Machine-learned estimates follow: all values approximate what the named method would give, and none is a calculation or measurement. Some random noise has been added.

System: interstitial Al next to interstitial Ni in diamond cubic Si (Fd-3m); functional: ML-estimated HSE06 hybrid DFT; binding energy (positive if they attract) (between neutral defects): 1.1 eV.
For ZrSi<sub>2</sub> on Si(110) with Be on a host lattice site at the interface (remark: an idealized interface), ML-estimated r2SCAN meta-GGA gives the bulk-to-interface segregation energy as -1.4 eV.
The predicted relaxed separation work (lower of the values for leaving the impurity on the film or on the substrate) for an interface holding S at a dose of 1.2e15 cm^-2 between In(101) and B-terminated MgB<sub>2</sub>(0001) (aluminium diboride structure) (remark: this method has passed no lab check, and failed one on pairs that react), using ML-estimated r2SCAN+rVV10, is 0.91 J m⁻².
ML-estimated HSE06 hybrid DFT puts the E_bind (neutral defects, positive = bound) for a vacancy of Ge next to interstitial Na in diamond-cubic Ge (Fd-3m) at about 0.95 eV.
Q: What is the ML-estimated r2SCAN meta-GGA segregation energy (negative when the best interface site is more stable than a site inside the semiconductor) for the Au/Si(001) heterointerface hosting the As_Si substitutional defect (remark: an idealized interface)? A: -0.6 eV.
System: the Al(111)/Li<sub>2</sub>O(111) (antifluorite structure) interface after the addition of a sheet density of 1.4e15 B atoms per cm² (remark: this method failed a lab check: a work of adhesion's change between two substrates); functional: ML-estimated r2SCAN+rVV10; relaxed separation work (lower of the values for leaving the impurity on the film or on the substrate): about 1.20 J m⁻².
